# Properties predicted by machine learning for known or invented materials (not first-principles results)

Calculations on Ba₂ZnSbAs in #11 with ML-r²SCAN+rVV10 yield a P-wave velocity V_P of 3.24 km/s.
Calculations on RbLa₅C₂I₁₀ in #14 with ML-r²SCAN+rVV10 shifted to the HSE06 gap yield an ideal solar cell efficiency for a 0.5 μm thick absorber with direct absorption only of 14.5 %.
With ML-r2SCAN meta-GGA, we obtain for CaB₂C₂ in #140 (T = 300 K) a median phonon MFP for thermal transport of 28.5 nm.
Calculations on TiAgAu in #129 with ML-r2SCAN meta-GGA yield a ⟨ε_2^inter⟩ (800–2500 nm) of 37.2.